Estimated by a model fitted to DFT

When tetragonal tantalum phosphide (001)/hexagonal close-packed osmium(0001) is calculated with ML-predicted r2SCAN+rVV10, the ideal work of separation is 6.12 J/m2.
When rhombohedral antimony(01-15)/orthorhombic bismuth oxysulfide (110) is calculated with ML-predicted r2SCAN+rVV10 (remark: this method failed a lab check: work of separation), the ideal work of separation is 0.29 J/m2.
When cubic potassium selenide (111)/monoclinic zinc metasilicate (100) is calculated with ML-predicted r2SCAN+rVV10, the ideal work of separation is 1.19 J/m2.
When I41/a SrMoO4(001) on P-4m2 AlInAs2(001) [zincblende (100)] is calculated with ML-predicted r2SCAN+rVV10, the ideal work of separation is 0.41 J/m2.